Neural-network predictions for materials that may not exist (not first-principles results).

| compound | space group | system | theory | ionization energy [eV] |
|---|---|---|---|---|
| triclinic C₁₅H₁₇NO₂(121) surface | P-1 | from the bulk band edges | ML-DFT-HSE06 | 5.99 |
| trigonal Ca₃NiTa₂O₉(01-12) surface | P-3m1 | from the bulk band edges | ML-r²SCAN+U | 5.89 |
| monoclinic GdBiTe₃(011) surface | P2₁/m | from the bulk band edges | ML-DFT-HSE06 | 5.58 |
| orthorhombic YCuO₃(100) surface | Pnma | from the bulk band edges | ML-DFT-r2SCAN | 6.21 |